# Learned estimates of DFT results for real and hypothetical materials (not simulated directly)

When CaTiO3/NaSbO3 on K0.5Na0.5NbO3(001) is calculated with an ML model of a dielectric-dependent hybrid+SOC (remark: this method failed a lab check), the conduction band offset Ec(NaSbO3) − Ec(CaTiO3) is -1.5 eV. We ran ML-r2SCAN on the Ta–V antisite pair in Ta3VN4 [#221] (charge: 0) and found that its close anti-site pair energy is 0.0 eV. We ran ML-r²SCAN+rVV10 on the In2ZrF6(10-11) surface [#164] and found that its VBM depth below vacuum is 5.5 eV. We ran ML-r²SCAN+rVV10 with HSE06 band edges on the La2O2S(0001) (P-3m1)/SrHCl(001) (P4/nmm) interface and found that its valence band offset Ev(La2O2S) − Ev(SrHCl) is 0.7 eV. When a-Mg29Si27S26Te18 is calculated with ML-r2SCAN (remark: a learned potential made the glass), the ε(0) is 11. We ran ML-HSE06 on ThZrSe6 [Cmce] and found that its high-frequency dielectric constant is 7.5. We ran ML-r²SCAN+rVV10 on Hg3In2Se6 [#5] and found that its mh is 0.7 mₑ. We ran ML-r²SCAN+rVV10 on amorphous P2O5/In2O3-doped GeO2 (3.2 mol% P2O5 and 2.6 mol% In2O3) (remark: a learned potential made the glass) and found that its ΔEf is -1.8 eV atom⁻¹. We ran ML-r²SCAN+U on UMg2MnO6 [R3] and found that its estimated energy gap is 1.2 eV. When RbBe3Si6B7P16 [#51] is calculated with ML-r²SCANh, the high-frequency dielectric constant is 8. We ran ML-r2SCAN on the (01-1) surface of TlBiGe2O6 [P-1] and found that its γ_surf is 0.4 J/m². When In3Te [#65] is calculated with ML-r²SCAN+rVV10, the heat of formation is -0.1 eV atom⁻¹. When the rock salt-structured BaO(001)/Fe(110) interface is calculated with ML-r²SCAN+rVV10 (remark: this method failed a lab check), the ideal work of separation is 1.1 J/m². We ran ML-r²SCAN+rVV10 on HfS3(001) (P21/m) grown on BaMg2As2(0001) (P-3m1) (remark: this method failed a lab check) and found that its ideal work of separation is 0.5 J/m². We ran ML-r²SCAN+rVV10 with HSE06 band edges on the SiO2(110) (rutile type)/CuZn(110) interface and found that its Schottky barrier height for electrons is 3.3 eV. We ran ML-r2SCAN on AsOF [R3] and found that its electronic contribution to the dielectric constant from r2SCAN is 2.8. When Li7Ti5O12 [#12] is calculated with ML-r2SCAN, the bulk modulus B0 is 128 GPa. We ran ML-r²SCAN+rVV10 on Fe(110) on TaC(001) (rock salt structure) (remark: this method failed a lab check) and found that its ideal work of separation is 3.4 J/m². When TiTaAl [#62] is calculated with ML-r2SCAN, the estimated energy gap is 0.0 eV. When the (0001) surface of Zr2TaC2P [P-3m1] is calculated with ML-r2SCAN, the electron work function is 5.4 eV. When a silver monovacancy in AgZn2InS4 [#121] is calculated with ML-r²SCAN+rVV10 with HSE06 band edges (remark: further charges may be stable), the charge-state transition level (0/-1) referenced to the VBM is 0.2 eV. When Cr2Se2S [P21/m] is calculated with ML-r²SCAN+rVV10 and PBEsol+U, the low-frequency dielectric constant is 18. When Rb2CdP2S6 [P21/c] is calculated with ML-r²SCAN+rVV10, the G is 11 GPa. We ran ML-r²SCAN+rVV10 with HSE06 band edges on a chlorine monovacancy in TaSeCl3 [#13] (remark: further charges may be stable) and found that its charge-state transition level (+1/0) referenced to the VBM is 0.8 eV. When a (110)-oriented surface of NaTeF5 (sodium pentafluorotellurate(IV)) [#57] (from the bulk band edges) is calculated with ML-r2SCAN, the VBM depth below vacuum is 8.3 eV. When TlY4C3 [#194] is calculated with ML-r2SCAN, the estimated energy gap is 0.0 eV. When Cu2FeS3 [#62] is calculated with ML-r2SCAN, the bulk modulus B0 is 74 GPa. When the LiPr2RbSe4(001) surface [#10] is calculated with ML-r2SCAN (remark: 4f levels left out), the VBM depth below vacuum is 3.3 eV. When Zr5TaSn4 [P4/m] is calculated with ML-r2SCAN, the Drude plasma frequency is 2.9 eV. We ran ML-r2SCAN on GdRh2B2C [I4/mmm] and found that its G is 59 GPa. We ran ML-r²SCAN+rVV10 on amorphous Al2O3-doped SnO2 (7.5 mol% Al2O3) (remark: a learned potential made the glass) and found that its ΔEf is -1.9 eV atom⁻¹. We ran ML-r²SCAN+rVV10 with HSE06 band edges on a ScSe(100) (Fm-3m)/HfO2(11-1) (P21/c) stack (remark: this method failed a lab check) and found that its Schottky barrier height for electrons is 0.8 eV.